Ba1 Nb1 O9 Ti4 (space group C2, #5); ML-r2SCAN; phonon free energy at 50 K: 64.3 meV per atom
Cs1 F8 Np2 (space group C2/m, #12); ML-r2SCAN+U; D(EF): 0.73 per eV per atom
SiMo2WO6 (space group Pmmn); ML-HSE06; ferromagnetic stabilization energy relative to the lowest competing magnetic order: -153 meV per magnetic atom
Co1 Mg1 P1 (space group P2₁/m, #11); ML-r2SCAN; saturation magnetic polarisation Js: 0.028 T
B1 Ca1 F3 O1 (space group P2₁/c, #14); ML-r2SCAN; CB1–CB2 separation: 0.81 eV
Ba4 Cs1 F16 Hg2 Tl3 (space group P6̄m2, #187); ML-r2SCAN+rVV10; CB1–CB2 separation: 1.02 eV
Ba3Y2UP6 (space group C2/m), at 300 K; ML-r2SCAN+rVV10; lattice thermal diffusivity: 4.3 mm²/s
Ba1 I2 O6 (space group P2₁, #4); ML-r2SCAN+rVV10; Young's modulus E: 46.5 GPa